# Properties predicted by machine learning for possibly hypothetical materials (not calculations)

We ran ML-DD-RSH-CAM on the point defect V_O in LaNbO4 in Pbcn (remark: further charges may be stable) and found that its (+1/0) charge transition level above the VBM is 4.85 eV.
When one zirconium and one osmium atom with their lattice sites swapped in ZrTaOs2 in Fm-3m (charge: 0) is calculated with ML-DFT (r2SCAN), the energy cost of swapping two nearby atoms is 2.03 eV.
When Rb2HfMg3Te4Se2 in P1 is calculated with ML-DFT (r2SCAN), the bulk modulus is 17.7 GPa.
We ran an ML model of a learned potential on amorphous Ge14Si14Sb11Se34S27 and found that its specific mass is 3.49 g/cm^3.
When CdSb2S4 in Fd-3m is calculated with ML-DFT (r2SCAN), the bulk modulus is 61 GPa.
When the LaInO3–BiSc0.75Al0.25O3 heterointerface, coherently strained to (001)-oriented La0.5Y0.5ScO3 is calculated with an ML model of a dielectric-dependent hybrid + SOC (remark: this method failed a lab check), the conduction band step from LaInO3 to BiAl0.25Sc0.75O3 is -0.89 eV.
We ran ML-DFT (r2SCAN) on one indium and one lanthanum atom with their lattice sites swapped in LaIn in Pnma (charge: 0) and found that its energy cost of swapping two nearby atoms is 2.50 eV.
When the point defect V_Co^× in Sr2Mg4Co3H18 in P2/m (Co-rich growth conditions) is calculated with ML-DFT (r2SCAN), the energy of formation is 1.26 eV.
We ran ML-DFT (r2SCAN) on AgHg2PO4 in Pbam and found that its formation energy from the elements is -1.30 eV/atom.
When the interface between Nb(110) and BaO-terminated cubic perovskite-structured BaTiO3(001) is calculated with ML-r2SCAN+rVV10 with HSE06 band edges, the φBn is -0.06 eV.
We ran ML-r2SCAN+rVV10 on Ag3Se7N14 in Imm2 and found that its predicted energy band gap is 0.00 eV.
When NbCrTc2 in Fm-3m is calculated with ML-DFT (r2SCAN), the predicted energy band gap is 0.00 eV.
When Ba2EuNbO6 (11-20) in R-3 (from the bulk band edges) is calculated with ML-hybrid DFT (HSE06), the ionization potential (IP) is 6.67 eV.
We ran ML-r2SCANh on BeSi5As2 in P-4m2 and found that its εs is 11.0.
When the point defect Cr_Si in Na6Mg2Si2As3P3 in C2 is calculated with ML-r2SCAN with HSE06 band edges (remark: further charges may be stable), the (+1/0) charge transition level above the VBM is 0.34 eV.
When amorphous La27Hf12Te61 is calculated with ML-r2SCAN+rVV10 (remark: a learned potential made the glass), the ΔE_form is -1.18 eV/atom.
When Sc8Mn5Al4Cu2 in Cmmm is calculated with ML-DFT (r2SCAN), the plasma energy is 2.15 eV.
When Li7PuV9O21 in R3 is calculated with ML-hybrid DFT (HSE06), the predicted energy band gap is 1.42 eV.
When the K0.5Na0.5Ta0.5Nb0.5O3–LaAlO3 heterointerface, coherently strained to (001)-oriented KTaO3 is calculated with an ML model of a dielectric-dependent hybrid + SOC (remark: this method failed a lab check), the valence band step from LaAlO3 to K0.5Na0.5Ta0.5Nb0.5O3 is -0.05 eV.
We ran ML-DFT (r2SCAN) on Ca3MgIn3 in C2/m and found that its bulk modulus is 36.2 GPa.
When the point defect Fe_B in BaAl2O(BO3)2 in R32 (Δμ at the growth limit of lowest defect ΔHf) is calculated with ML-r2SCAN with HSE06 band edges (remark: further charges may be stable), the ΔHf (EF = E_VBM + Eg/2) is 1.48 eV.
We ran ML-DFT (PBEsol) on Zr4Mn6AlGe3C2 in P6_3/mmc and found that its G is 100 GPa.
When barium in molybdenum at 900 K is calculated with ML-DFT (r2SCAN), the free energy of grain boundary segregation is -2.49 eV.
When Ag3LaS3 in P21/c is calculated with ML-r2SCAN+rVV10, the G is 18.7 GPa.
We ran ML-HSEsol on Zn4Te3Se in Pmn2_1 and found that its εs is 9.5.
When Ba3Sb2P4 in P2_1 is calculated with ML-r2SCAN+rVV10, the isotope-pure κph at room temperature, averaged over directions (BTE, r2SCAN) is 1.07 W/(m K).
We ran ML-r2SCAN+rVV10 on Rh2Au7 (2-1-11) in P-31m and found that its γ_surf is 1.45 J/m^2.
We ran ML-hybrid DFT (HSE06) on I on O's site in Bi2Ti2O7 in C2/m (remark: further charges may be stable) and found that its (+1/0) charge transition level above the VBM is 3.03 eV.
When the point defect C_As in AlAs7 in P2_12_12_1 (Δμ at the growth limit of lowest defect ΔHf) is calculated with ML-r2SCAN with HSE06 band edges (remark: further charges may be stable), the ΔHf (EF = E_VBM + Eg/2) is 2.26 eV.
We ran ML-r2SCAN+rVV10 on the interface between CuAu(101) and orthorhombic perovskite-structured SrSnO3(001) (remark: this method failed a lab check) and found that its work of separation is 1.27 J/m^2.
When amorphous Al69Co20Y11 is calculated with ML-DFT (r2SCAN) (remark: a learned potential made the glass), the gravimetric density is 4.16 g/cm^3.
When the point defect V_O^× in SrNbO3 in C2/m (O-rich growth conditions) is calculated with ML-DFT (r2SCAN), the energy of formation is 6.13 eV.